# Output of a DFT surrogate (not first-principles results)

## orthorhombic HfRhGe2 (Pbam)
ML-r²SCAN results
enthalpy of formation: -0.66 eV per atom